Ga₅Tm₃O₁₂ (space group Pmna, No. 53), substitutional Mg on the Ga site
functional: ML-r2SCAN with HSE06 band edges
remark: further charges may be stable; 4f levels left out
acceptor ionization energy (−1/0): 1.15 eV

amorphous W-Al-O (cation ratio W:Al = 95:5)
functional: ML-r2SCAN+rVV10
remark: a learned potential made the glass
per-atom formation energy: -2.24 eV atom⁻¹

Cr₂ZnU₂Pu₃Te₄O₂₂ (space group Cc, No. 9), (133̄) slab, from the bulk band edges
functional: ML-r2SCAN+U
ionization potential (IP): 5.45 eV

Fe₅N (space group Pbam, No. 55), (001) slab
functional: ML-r2SCAN+rVV10
workfunction: 4.30 eV

HfB₁₂(110) (Fm3̄m)/GaSb(110) (F4̄3m) interface
functional: ML-r2SCAN+rVV10 with HSE06 band edges
remark: this method failed a lab check
Schottky barrier height for electrons: 0.48 eV

film of FePt(100) (P4/mmm) on Ba₂CaWO₆(112) (I4/m)
functional: ML-r2SCAN+rVV10
remark: this method failed a lab check
work of interfacial separation: 1.82 J/m2

NaZn2GaF8 (space group Cmmm)
functional: ML-DFT-r2SCAN
ΔHf: -2.77 eV atom⁻¹

YIn₃/O-terminated diamond(111)
functional: ML-DFT-r2SCAN
interface energy per unit area: -4.44 J/m2

amorphous SiAlTiON (30.9 at.% Si, 4.5 at.% Al, 1.9 at.% Ti, 43.9 at.% O and 18.8 at.% N)
functional: ML-DFT-r2SCAN
remark: a learned potential made the glass
ΔE_form: -2.29 eV atom⁻¹

PbCoPa (space group F4̄3m, No. 216), neutral vacant Pa site, protactinium chemical potential at its upper limit
functional: ML-DFT-r2SCAN
formation energy: 3.06 eV

SbSn₄ (space group Ccce, No. 68)
functional: ML-DFT-r2SCAN
remark: without LO-TO splitting
ω_max(Γ): 143 cm^-1

Al₂CaP₂Te (space group R3m, No. 160), (101̄7) slab
functional: ML-DFT-r2SCAN
ionization potential (IP): 4.69 eV

Pt₃Si(101̄) (C2/m)/Sr₂TiO₄(001) (I4/mmm) interface, lattice match 2
functional: ML-r2SCAN+rVV10 with HSE06 band edges
remark: this method failed a lab check
Schottky barrier height for electrons: 0.54 eV

AgPd₂IrSc₄ (space group R3̄m, No. 166), (011̄5) slab
functional: ML-DFT-r2SCAN
workfunction: 3.50 eV

IrGe on GaN(0001)
functional: ML-r2SCAN with HSE06 band edges
remark: this method failed a lab check
Schottky barrier height for electrons: 1.27 eV

NbMo on a-HfO₂
functional: ML-DFT-r2SCAN
remark: a learned potential made the glass; this method failed a lab check
metal gate effective work function: 3.78 eV

Rh₅Fe₄Zn₆Mg₃ (space group Pbca, No. 61)
functional: ML-DFT-r2SCAN
ΔHf: -0.27 eV atom⁻¹

HfAgF₅ (space group Cm, No. 8)
functional: ML-DFT-r2SCAN
effective mass of a hole (m*h): 11.8 m_0

HfCs₅Te₃Se₂ (space group P4̄3m, No. 215)
functional: ML-r2SCAN+rVV10
remark: without LO-TO splitting
ω_max(Γ): 234 cm^-1

amorphous Se-Sb-As-In (20 at.% Sb, 16 at.% As and 14 at.% In, balance Se)
functional: ML-r2SCAN+rVV10
remark: a learned potential made the glass
Young's modulus of elasticity: 24.9 GPa

AlCo₄AgSe₈ (space group F4̄3m, No. 216)
functional: ML-DFT-r2SCAN
remark: without LO-TO splitting
ω_max(Γ): 353 cm^-1

Bi₂Te₃ (bismuth telluride) (space group Pnma, No. 62), Bi vacancy diffusion, ion charge: 3, path: the easiest
functional: ML-r2SCAN+rVV10 on a learned potential's paths
barrier height for migration: 1.16 eV

RuFeMn₃SrCs₄O₁₀ (space group R3m, No. 160), at a temperature of 300 K
functional: ML-r2SCAN+U
lattice thermal conductivity κl in the absence of isotopic disorder: 1.70 W/m·K

CdSe(110) (F4̄3m)/Ag₂ZnSiS₄(010) (Pc) interface
functional: ML-r2SCAN+rVV10 with HSE06 band edges
valence-band offset (CdSe minus Ag₂ZnSiS₄): 0.34 eV